Estimated by a model fitted to DFT

Q: What does estimated r²SCAN+rVV10 give for the CsCl-type HoRh(111)/cubic AcH2(111) interface?
A: The work of interfacial separation is 2.1 J/m^2.

Q: What does estimated r²SCAN+rVV10 give for P-62m TaN(10-11) on P4/nmm TmOI(001) (remark: this method failed a lab check: work of separation)?
A: The work of interfacial separation is 0.6 J/m^2.

Q: What does estimated r²SCAN+rVV10 give for the Ni(001)–Nb-ended aluminium diboride-type NbB2(0001) interface (remark: this method has passed no lab check, and failed one on pairs that react)?
A: The work of separation (WoS) is 5.4 J/m^2.

Task: estimate the estimated r²SCAN+rVV10 result for the orthorhombic PdSi(011)/trigonal SrMg2N2(10-11) interface (remark: this method failed a lab check: work of separation).
Answer: work of interfacial separation 1.9 J/m^2

Task: estimate the estimated r²SCAN+rVV10 result for the cubic MgAl2O4(110)/rhombohedral NaHoS2(10-14) interface.
Answer: work of interfacial separation 1 J/m^2

Task: estimate the estimated r²SCAN+rVV10 result for the tetragonal Nb4N5(100)/cubic Rb2O(111) interface (remark: this method failed a lab check: work of separation).
Answer: work of interfacial separation 0.6 J/m^2

Q: What does estimated r²SCAN+rVV10 give for the orthorhombic PdSi(011)/orthorhombic Cs2Se3(110) interface (remark: this method failed a lab check: work of separation)?
A: The work of interfacial separation is 0.8 J/m^2.

Task: estimate the estimated r²SCAN+rVV10 result for the half-Heusler ZrCoBi(100)/cubic ZnTe(110) interface.
Answer: work of interfacial separation 1 J/m^2

Task: estimate the estimated r²SCAN+rVV10 result for the hexagonal Ti(10-11)/body-centered cubic Li(110) interface.
Answer: work of interfacial separation 1.9 J/m^2

Task: estimate the estimated r²SCAN+rVV10 result for the cubic Laves phase ZrW2(100)/orthorhombic InPO4(011) interface (remark: this method failed a lab check: work of separation).
Answer: work of interfacial separation 2.9 J/m^2

Task: estimate the estimated r²SCAN+rVV10 result for the cubic LuRh2(100)/rhombohedral RbNdO2(0001) interface (remark: this method failed a lab check: work of separation).
Answer: work of interfacial separation 0.7 J/m^2

Task: estimate the estimated r²SCAN+rVV10 result for the eulytine-type Bi4Ge3O12(110)/antifluorite K2S(110) interface.
Answer: work of interfacial separation 1.2 J/m^2

Task: estimate the estimated r²SCAN+rVV10 result for the rhombohedral Ti2O3(0001)/hexagonal ZrNi3(10-10) interface.
Answer: work of interfacial separation 2.9 J/m^2

Task: estimate the estimated r²SCAN+rVV10 result for the Ce(001)–SiC(10−10) (4H type) interface (remark: this method failed its lab check).
Answer: work of separation (WoS) 3.5 J/m^2

Q: What does estimated r²SCAN+rVV10 give for the tetragonal WO3(001)/rhombohedral LaAlO3(01-12) interface?
A: The work of interfacial separation is 2.3 J/m^2.

Q: What does estimated r²SCAN+rVV10 give for the hexagonal CrSb(0001)/monoclinic ZrS3(001) interface (remark: this method failed a lab check: work of separation)?
A: The work of interfacial separation is 1.4 J/m^2.

Q: What does estimated r²SCAN+rVV10 give for the cubic FeCo(110)/trigonal Ni2In3(10-10) interface?
A: The work of interfacial separation is 2.9 J/m^2.

Q: What does estimated r²SCAN+rVV10 give for Fm-3m HfC(100) on Fd-3m PrPt2(111)?
A: The work of interfacial separation is 2.5 J/m^2.

Q: What does estimated r²SCAN+rVV10 give for the foordite SnNb2O6(100)/orthorhombic Au2O3(010) interface?
A: The work of interfacial separation is 1.2 J/m^2.

Task: estimate the estimated r²SCAN+rVV10 result for the hcp Er(0001)/B35 CoSn(10-10) interface.
Answer: work of interfacial separation 3.3 J/m^2

Q: What does estimated r²SCAN+rVV10 give for the hexagonal Ti(10-10)/orthorhombic Cu3Sn(100) interface?
A: The work of interfacial separation is 3.4 J/m^2.

Task: estimate the estimated r²SCAN+rVV10 result for the orthorhombic Fe3C(010)/tetragonal PdHg(101) interface.
Answer: work of interfacial separation 3.1 J/m^2

Q: What does estimated r²SCAN+rVV10 give for Pmmn CuTe(001) on Pm-3m SrMg(100)?
A: The work of interfacial separation is 1.6 J/m^2.

Q: What does estimated r²SCAN+rVV10 give for the cementite-type Cr3C(001)/SiO2(100) [P41212] interface (remark: this method failed a lab check: work of separation)?
A: The work of interfacial separation is 3.2 J/m^2.

Q: What does estimated r²SCAN+rVV10 give for the trigonal Zr5Te6(11-20)/tetragonal TaMoN(001) interface?
A: The work of interfacial separation is 1.6 J/m^2.

Task: estimate the estimated r²SCAN+rVV10 result for the antifluorite Na2O(111)/trigonal BaMg2P2(0001) interface.
Answer: work of interfacial separation 0.7 J/m^2

Q: What does estimated r²SCAN+rVV10 give for the tetragonal Ba2Nb5O9(001)/orthorhombic CsPbBr3(010) interface (remark: this method failed a lab check: work of separation)?
A: The work of interfacial separation is 0.9 J/m^2.

Q: What does estimated r²SCAN+rVV10 give for Fd-3m HfW2(110) on P-4m2 CdZnTe2(112) [zincblende (110)] (remark: this method failed a lab check: work of separation)?
A: The work of interfacial separation is 2.3 J/m^2.

Task: estimate the estimated r²SCAN+rVV10 result for the face-centered cubic Rh(111)/hexagonal YSi2(10-10) interface.
Answer: work of interfacial separation 4.3 J/m^2

Task: estimate the estimated r²SCAN+rVV10 result for the orthorhombic Gd3NbO7(111)/rhombohedral BaGeF6(11-20) interface.
Answer: work of interfacial separation 1.6 J/m^2

Task: estimate the estimated r²SCAN+rVV10 result for the orthorhombic SrSn(010)/delafossite PtCoO2(01-12) interface.
Answer: work of interfacial separation 1.5 J/m^2

Task: estimate the estimated r²SCAN+rVV10 result for the cubic TmAu(100)/monoclinic Sr2Ru3O10(10-1) interface.
Answer: work of interfacial separation 5.2 J/m^2